# Neural-network predictions for possibly hypothetical materials (not simulated directly)

| Compound | Space group | System | Theory | Remark | Result |
|---|---|---|---|---|---|
| two-layer CrAg2S4 slab | - | - | ML-r²SCAN+rVV10 | this method failed a lab check | work of adhesion 0.31 J/m^2 |
| Pd5B2 on top of InAlAs2(001) | - | - | ML-r²SCAN with HSE06 band edges | this method failed a lab check | n-type SBH 0.7 eV |
| amorphous Si5As15Te75Se5 | - | - | ML-HSE06 | a learned potential made the glass | predicted energy gap excluding band tails 1.3 eV |
| Sb(01-12)/single-layer ZrS3 junction | - | - | ML-r²SCAN+rVV10 | - | rigid work of separation 0.3 J/m^2 |
| Ag2MgGeS4 | I-4, No. 82 | temperature: 300 | ML-r2SCAN | - | average lattice thermal conductivity κ_L at room temperature without isotope scattering (Boltzmann transport equation, r2SCAN) 0.6 W m-1 K-1 |
| ScRhF6 | C2/m | - | ML-r²SCAN+rVV10 | - | hole mass 9 m_0 |
| Hf4O5 | I41/amd, No. 141 | - | ML-r2SCAN | - | predicted VBM–CBM gap 0.0 eV |
| amorphous SiO2/HfO2 gate stack with 10.9×10¹⁴ cations/cm² in its CsO_x dipole layer | - | - | ML-r2SCAN | a learned potential made the glass; this method failed a lab check; the HfO2 is largely crystalline | V_t shift -2.19 V |
| BaCdP4O12 | P21/c | - | ML-HSE06 | - | optical dielectric constant 2.6 |
| crystalline ZnPb/a-HfSiO4, interfacial oxygen 4.5 nm⁻² | - | - | ML-r2SCAN | a learned potential made the glass | unrelaxed work of adhesion 1.5 J/m^2 |
| Ce4SiO10 | R-3m | - | ML-r²SCAN+U | - | formation energy from the elements -3.5 eV per atom |
| Ca4Cu3Al | Cm, No. 8 | - | ML-r2SCAN | - | bulk modulus B 35 GPa |
| Mg3AuBi | P21/m, No. 11 | paired Bi-on-Au and Au-on-Bi antisites, charge: 0 | ML-r2SCAN | - | close anti-site pair energy 0.8 eV |
| Mg2PtZn6 | F-43m | - | ML-r2SCAN | without LO-TO splitting | highest-frequency Γ mode without LO–TO splitting 273 cm⁻¹ |
| KRb3MgH6 | I4/mmm, No. 139 | - | ML-HSE06 | - | predicted VBM–CBM gap 3.8 eV |
| ScPd3(100) contact on cubic C(100) | - | - | ML-r²SCAN+rVV10 with HSE06 band edges | this method failed a lab check | n-type SBH 4.4 eV |